According to ML-r²SCAN and HSE06, TbK2Cl5 (Pnma) has a static k value of 7.
According to ML-r²SCAN+U and HSE06, Zn2NiIrO6 (C2/c) has a static k value of 16.
According to ML-r²SCAN and HSE06, Al3Pr5O12 (P1) has a static k value of 19.
At the ML-r²SCAN and HSE06 level, RuAlV2O6 (C2/m) shows a static k value of 16.
According to ML-r2SCAN, ordered Rb0.25K0.75Cu3Se2 (Pm) has a static k value of 14.
According to ML-r²SCAN+U and HSE06, CoRb3Cl5 (I-4m2) has a static k value of 5.7.
At the ML-r²SCANh level, W2Ti3O12 (Pbcn) shows a static k value of 24.
According to ML-r2SCAN, dysprosium orthoferrite (DyFeO3) (P-1) has a static k value of 19.